Learned estimates of DFT results for real and hypothetical materials (not simulated directly):

| compound | symmetry | system | theory | Em [eV] |
|---|---|---|---|---|
| beta-WO3 | Pbcn, No. 60 | interstitial tungsten (W_i) diffusion, ion charge: 1, path: the easiest | ML-r²SCAN on a learned potential's paths | 1.76 |
| HfPdBaSe3 | Cmcm, No. 63 | migration of the selenium vacancy, ion charge: -2, path: the easiest | ML-HSE06 on a learned potential's paths | 1.19 |
| MgCN2 | I-42d, No. 122 | interstitial magnesium (Mg_i) diffusion, ion charge: 2, path: the easiest | ML-r²SCAN on a learned potential's paths | 0.34 |
| HfSi | Pnma, No. 62 | migration of the silicon vacancy, path: the easiest | ML-r²SCAN on a learned potential's paths | 0.93 |
| Zr31CoN32 | Pm-3m, No. 221 | migration of the nitrogen vacancy, path: the easiest | ML-r²SCAN on a learned potential's paths | 2.98 |
| Ir5PdMg2B2 | P4/mbm, No. 127 | migration of the boron vacancy, path: the easiest | ML-r²SCAN on a learned potential's paths | 2.64 |
| Nb2GeC | P6_3/mmc, No. 194 | migration of the germanium vacancy, path: the easiest | ML-r²SCAN on a learned potential's paths | 1.04 |
| Be7Mg2S2O7 | C2/c, No. 15 | interstitial oxygen (O_i) diffusion, path: the easiest | ML-r²SCAN on a learned potential's paths | 0.69 |